Estimates, from a fitted model

# ML-estimated Debye temperature [kelvins]; ML-estimated formation enthalpy [eV/atom]; ML-estimated bulk modulus [GPa]; ML-estimated atomic volume [Å³]; ML-estimated Young modulus [GPa]
monoclinic Nb2NiSe4 [C2/m, No. 12] | 260, -0.86, 80, 18.96, 110
FeGe4 | 370, -0.03, 110, 16.25, 150
CuAlIr2 | 342, -0.46, 240, 13.27, 280
DyIrPb | 204, -0.67, 120, 21.5, 110
La2Al3 | 305, -0.49, 61, 24.9, 90
TeP | 195, 0.02, 26, 26.3, 41
DyFe11Mo | 389, -0.01, 150, 13.32, 190
LuB2Os | 429, -0.68, 240, 11.95, 340
DyRh2B2C | 364, -0.62, 200, 12.15, 170
YGa1.86Al0.14 | 334, -0.70, 75, 20.9, 130
In0.605Ga0.605Te2 | 175, -0.46, 27, 33.2, 37
Cs6Zr3GeSe10 | 147, -1.46, 20, 35.4, 28
LuTl2 [Fd-3m] | 145, -0.32, 62, 25.1, 58
BaCr2Si2Sn | 299, -0.33, 64, 21.0, 110
cubic LiZn2CrS4 [F-43m, No. 216] | 336, -1.05, 67, 17.63, 90
HfS1.75Te0.25 | 220, -1.67, 38, 23.9, 60
La4IrS | 177, -1.07, 56, 29.2, 58
Tl2GeS | 132, -0.17, 36, 27.5, 28
LaIn2 | 218, -0.58, 56, 28.3, 80
Ti3Al0.86Ga0.14 | 481, -0.27, 110, 16.80, 150
Br12C4P6Te [I-43m] | 123, -0.07, 9, 29.2, 12
CeC1.84N0.16 | 339, -0.40, 100, 15.42, 110
Rh0.75Ga0.25 | 333, -0.36, 220, 13.86, 210
Al2Cu8Eu3In2 | 230, -0.29, 69, 18.53, 80